Formula; Theory; Remark; Hole barrier from the first layer into the second [eV]
Ga₀.₉₃₇₅In₀.₀₆₂₅Sb/AlSb₀.₅₆₂₅As₀.₄₃₇₅ heterostructure, (110) orientation, at the in-plane lattice constant of MgS₀.₅Te₀.₅; ML-HSE06 + SOC; this method failed a lab check; 0.78
Al₀.₉₃₇₅Ga₀.₀₆₂₅As₀.₅P₀.₅/In₀.₁₂₅Ga₀.₈₇₅As₀.₈₇₅P₀.₁₂₅ heterostructure, (110) orientation, at the in-plane lattice constant of GaAs; ML-HSE06 + SOC; this method failed a lab check; -0.71
Zn₀.₆₈₇₅Hg₀.₃₁₂₅Se/Cd₀.₆₂₅Mg₀.₃₇₅S₀.₆₈₇₅Se₀.₃₁₂₅ heterostructure, (001) orientation, at the in-plane lattice constant of InP; ML-HSE06 + SOC; this method failed a lab check; 0.82
In0.25Al0.4375Ga0.3125As/In0.875Al0.125P0.8125Sb0.1875 on In0.25Al0.75As(110); ML-HSE06 + SOC; this method failed a lab check; -0.29
GaSb₀.₄₃₇₅As₀.₅₆₂₅/Mg₀.₈₇₅Hg₀.₁₂₅Se heterostructure, (001) orientation, at the in-plane lattice constant of Zn₀.₂₅Cd₀.₇₅Se; ML-HSE06 + SOC; this method failed a lab check; 1.82
InSb₀.₂₅As₀.₇₅/AlSb₀.₃₁₂₅P₀.₆₈₇₅ heterostructure, (001) orientation, at the in-plane lattice constant of GaAs; ML-HSE06 + SOC; this method failed a lab check; 0.87
In₀.₀₆₂₅Al₀.₀₆₂₅Ga₀.₈₇₅N/Al₀.₈₇₅In₀.₁₂₅N heterostructure, (10−10) orientation, at the in-plane lattice constant of GaN; ML-HSE06 + SOC; this method failed a lab check; 0.42
In₀.₃₁₂₅Al₀.₆₈₇₅As₀.₃₇₅Sb₀.₆₂₅/In₀.₀₆₂₅Al₀.₆₂₅Ga₀.₃₁₂₅Sb heterostructure, (001) orientation, at the in-plane lattice constant of GaSb; ML-HSE06 + SOC; this method failed a lab check; -0.24
Si0.6875Ge0.25Sn0.0625/Si0.875Ge0.125 on Si0.25Ge0.75(110); ML-HSE06 + SOC; this method failed a lab check; 0.13
Ga₀.₁₂₅In₀.₈₇₅As/Al₀.₅In₀.₅Sb heterostructure, (110) orientation, at the in-plane lattice constant of InP; ML-HSE06 + SOC; this method failed a lab check; -0.72
InP₀.₁₂₅As₀.₈₇₅/Ge₀.₉₆₈₇₅Si₀.₀₃₁₂₅ heterostructure, (001) orientation, at the in-plane lattice constant of GaAs; ML-HSE06 + SOC; this method failed a lab check; -0.25
In0.75Al0.25As/In0.375Al0.625As0.5625P0.4375 on GaAs(001); ML-HSE06 + SOC; this method failed a lab check; 0.58